Estimated by a model fitted to DFT

Formula & Method & Remark & Result \\
\hline
FeSn(0001) [P6/mmm]/LuS(100) [Fm-3m] interface & estimated r2SCAN+rVV10 & - & work of interfacial separation 1.85 J m-2 \\
Nb$_5$N$_6$(0001) [P6$_3$/mcm]/Bi(0001) [R-3m] interface & estimated r2SCAN+rVV10 & - & work of interfacial separation 1.52 J m-2 \\
MoO$_2$(100) [P4$_2$/mnm]/YTaO$_4$(010) [P2/c] interface & estimated r2SCAN+rVV10 & this method failed a lab check: work of separation & work of interfacial separation 0.9 J m-2 \\
BaSe(100) [Fm-3m]/BaSnO$_3$(100) [Pm-3m] interface & estimated r2SCAN+rVV10 & - & work of interfacial separation 0.87 J m-2 \\
P-6c2 BaTiSi3O9(0001) on R3m MoS2(0001) & estimated r2SCAN+rVV10 & - & work of interfacial separation 0.35 J m-2 \\
W(110) [Im-3m]/CoSn(0001) [P6/mmm] interface & estimated r2SCAN+rVV10 & - & work of interfacial separation 5.15 J m-2 \\
CoPt(100) [P4/mmm]/HfB$_2$(0001) [P6/mmm] interface & estimated r2SCAN+rVV10 & - & work of interfacial separation 5.72 J m-2 \\
Ti$_5$Si$_3$(0001) [P6$_3$/mcm]/TaIrTe$_4$(001) [Pmn2$_1$] interface & estimated r2SCAN+rVV10 & - & work of interfacial separation 1.68 J m-2 \\
Al(100) [Fm-3m]/Mn$_2$Au(110) [I4/mmm] interface & estimated r2SCAN+rVV10 & - & work of interfacial separation 2.69 J m-2 \\
Fm-3m Ac(100) on I41/amd LuPO4(110) & estimated r2SCAN+rVV10 & this method failed a lab check: work of separation & work of interfacial separation 0.88 J m-2 \\
TiH$_2$(112) [I4/mmm]/Ga$_2$Se$_3$(010) [Cc] interface & estimated r2SCAN+rVV10 & this method failed a lab check: work of separation & work of interfacial separation 1.28 J m-2 \\
I4/mcm W2B(101) on Fm-3m CoSi2(110) & estimated r2SCAN+rVV10 & - & work of interfacial separation 4.45 J m-2 \\
NdOCl(001) [P4/nmm]/RbLuS$_2$(10-11) [R-3m] interface & estimated r2SCAN+rVV10 & - & work of interfacial separation 0.26 J m-2 \\
Ta$_3$B$_2$(111) [P4/mbm]/LaZn$_5$(10-10) [P6/mmm] interface & estimated r2SCAN+rVV10 & - & work of interfacial separation 3.85 J m-2 \\
Au(100) [Fm-3m]/NdS$_2$(100) [P2$_1$/c] interface & estimated r2SCAN+rVV10 & this method failed a lab check: work of separation & work of interfacial separation 1.1 J m-2 \\
P-6m2 NbN(10-11) on P63/mmc Re(10-10) & estimated r2SCAN+rVV10 & - & work of interfacial separation 4.61 J m-2 \\
BaPd(111) [Cmcm]/HfB$_2$(11-20) [P6/mmm] interface & estimated r2SCAN+rVV10 & - & work of interfacial separation 2.41 J m-2 \\
I4/mcm Zr2Si(101) on I4/mmm VNi3(101) & estimated r2SCAN+rVV10 & - & work of interfacial separation 4.62 J m-2 \\
Fe(110) [Im-3m]/MnO$_2$(110) [P4$_2$/mnm] interface & estimated r2SCAN+rVV10 & this method failed a lab check: work of separation & work of interfacial separation 2.33 J m-2 \\
Pt(001) on top of monazite-type LaPO$_4$(001) & estimated r2SCAN+rVV10 & this method failed a lab check: a work of adhesion's change between two substrates & work of separation (WoS) 0.94 J m-2 \\
P63/mmc Hf(10-10) on I4/mcm Cr5B3(112) & estimated r2SCAN+rVV10 & - & work of interfacial separation 4.99 J m-2 \\
Ta$_2$Ni(110) [I4/mcm]/AlTaO$_4$(010) [Pbcn] interface & estimated r2SCAN+rVV10 & this method failed a lab check: work of separation & work of interfacial separation 2.58 J m-2 \\
Ta$_5$N$_6$(0001) [P6$_3$/mcm]/NbGe$_2$(0001) [P6$_2$22] interface & estimated r2SCAN+rVV10 & - & work of interfacial separation 3.09 J m-2 \\
Lu(10-10) [P6$_3$/mmc]/ScSi(111) [Cmcm] interface & estimated r2SCAN+rVV10 & - & work of interfacial separation 2.31 J m-2 \\